Estimates, from a fitted model

Each compound, then its ML-estimated bandgap [eV]
InAg3F6 3.3
Bi1.15Sb0.79Se0.05S3.01 1.3
NaNd2CuS4 2.0
KBi(SO3)2 3.6
Al0.1B1.9O3 6.6
Sr1.5Ba1.5GaSe4Cl 3.0
Rb2Ag0.5Na0.5As 1.0
Ca6S3N4 1.7